CaSeN2 (No. 194), Tb on the Ca site (Tb_{Ca}) by ML-HSE06 hybrid DFT (remark: further charges may be stable; 4f levels left out) => (+/0) CTL below the CBM 0.7 eV